Estimates from a network trained on simulations for real and hypothetical materials (not first-principles results):

1. GeF4 (C2/c), (11-2) surface: ML-r²SCAN+rVV10 specific surface energy 0.14 J m⁻²
2. Sc3Ge2 (Pmma, no. 51): ML-r2SCAN K0 88 GPa
3. HfFe4Sn (F-43m): ML-r2SCAN plasma frequency 2.28 eV
4. RhPtPd8FeMn (I4/mmm, no. 139): ML-r2SCAN (remark: without LO-TO splitting) highest optical phonon frequency at Γ 235 1/cm
5. chromium (110)/zirconium carbide (110) (rock salt structure) interface: ML-r²SCAN+rVV10 (remark: this method failed a lab check) reversible work per unit area to separate the interface into two free surfaces 4.35 J m⁻²
6. cubic ceria (111) on orthorhombic arsenic pentoxide (100): ML-r²SCAN+rVV10 with HSE06 band edges VBO (CeO2 − As2O5) 1.19 eV
7. LaZn4/silicon (110) stack, with Ir segregated at the interface: ML-r2SCAN areal energy density of the interface 0.13 J m⁻²
8. SrAgSn2F10·2H2O (P1): ML-HSE06 predicted Eg 2.77 eV
9. amorphous Ge–Si–Sb–Te–Se (32 at.% Ge, 11 at.% Si, 10 at.% Sb, 14 at.% Te and 33 at.% Se): an ML model of a learned potential dens. 4.58 g/cm3
10. molybdenum disilicide (110)/monolayer phosphorene: ML-r²SCAN+rVV10 work per unit area to rigidly separate the interface 1.70 J m⁻²
11. Sb6O13 (Imm2, no. 44), Sb_i: ML-DD-RSH-CAM (remark: further charges may be stable) trap level Et − Ev (+/0) 3.70 eV
12. orthorhombic lanthanum scandate (111) contacted by fcc copper (111): ML-r²SCAN+rVV10 with HSE06 band edges (remark: this method failed a lab check) electron Schottky barrier 2.64 eV
13. YPt2/β-Ga2O3 (001) stack: ML-r²SCAN with HSE06 band edges (remark: this method failed a lab check) electron Schottky barrier 0.11 eV
14. Ta3V2Si4Mo10C6 (R-3m, no. 166): ML-r2SCAN heat of formation -0.38 eV atom⁻¹
15. WTaK6S8 (P21/m, no. 11): ML-r2SCAN isotropic average of the lattice thermal conductivity tensor at 300 K without isotopic disorder (phonon Boltzmann equation, r2SCAN meta-GGA) 0.43 W/m-K
16. amorphous titanium germanium oxide (Ge/(Ti+Ge) = 0.26): ML-r²SCAN+rVV10 (remark: a learned potential made the glass) per-atom formation energy -2.87 eV atom⁻¹